At the ML-r2SCAN+rVV10 level, the monolayer PdSe2/V(110) interface shows a unrelaxed work of separation of 5.5 J/m².
At the ML-r2SCAN+rVV10 level, the monolayer ZrSe2/PtTe2 interface shows a unrelaxed work of separation of 0.3 J/m².
At the ML-r2SCAN+rVV10 level, the monolayer GaS/ZrSiS interface shows a unrelaxed work of separation of 0.3 J/m².
At the ML-r2SCAN+rVV10 level, the monolayer WSSe (Se side down)/Td-WTe2 interface shows a unrelaxed work of separation of 0.3 J/m².
At the ML-r2SCAN+rVV10 level, the monolayer ZrNCl/W(110) interface shows a unrelaxed work of separation of 0.4 J/m².
At the ML-r2SCAN+rVV10 level, the monolayer MoSSe (Se side down)/TaC(100) interface shows a unrelaxed work of separation of 0.6 J/m².
According to ML-r2SCAN+rVV10, the monolayer BiOCl/Ta2Se interface has a unrelaxed work of separation of 0.3 J/m².
According to ML-r2SCAN+rVV10, the monolayer GaSe/NbSe2 interface has a unrelaxed work of separation of 0.3 J/m².
At the ML-r2SCAN+rVV10 level, the monolayer GaSe/NbC(100) interface shows a unrelaxed work of separation of 0.6 J/m².
According to ML-r2SCAN+rVV10, the monolayer WSSe (Se side down)/ZrSiTe interface has a unrelaxed work of separation of 0.3 J/m².
At the ML-r2SCAN+rVV10 level, monolayer GaS on As(0001) shows a unrelaxed work of separation of 0.2 J/m².
According to ML-r2SCAN+rVV10, the monolayer MoTe2/CoSi2(111) interface has a unrelaxed work of separation of 0.4 J/m².
At the ML-r2SCAN+rVV10 level, monolayer HfS2 on As(01-12) shows a unrelaxed work of separation of 0.3 J/m².
At the ML-r2SCAN+rVV10 level, the monolayer GeS/In(101) interface shows a unrelaxed work of separation of 0.5 J/m².
At the ML-r2SCAN+rVV10 level, the monolayer SnSe2/Pt(110) interface shows a unrelaxed work of separation of 2.6 J/m².
According to ML-r2SCAN+rVV10, the monolayer GaS/Sc(10-10) interface has a unrelaxed work of separation of 6.7 J/m².
At the ML-r2SCAN+rVV10 level, the monolayer PbI2/NiTe2 interface shows a unrelaxed work of separation of 0.2 J/m².
At the ML-r2SCAN+rVV10 level, the monolayer WSSe (Se side down)/TiS2 interface shows a unrelaxed work of separation of 0.3 J/m².
According to ML-r2SCAN+rVV10, monolayer GeS on Pd(100) has a unrelaxed work of separation of 3.0 J/m².
According to ML-r2SCAN+rVV10, the monolayer ZrS3/Ni(100) interface has a unrelaxed work of separation of 3.8 J/m².
At the ML-r2SCAN+rVV10 level, the monolayer WSi2N4/Ag(110) interface shows a unrelaxed work of separation of 0.4 J/m².
According to ML-r2SCAN+rVV10, the monolayer Bi2Se3/NiSi2(110) interface has a unrelaxed work of separation of 0.4 J/m².
At the ML-r2SCAN+rVV10 level, the monolayer Bi2Se3/ZrSiS interface shows a unrelaxed work of separation of 0.3 J/m².
At the ML-r2SCAN+rVV10 level, the monolayer MoTe2/VS2 interface shows a unrelaxed work of separation of 0.4 J/m².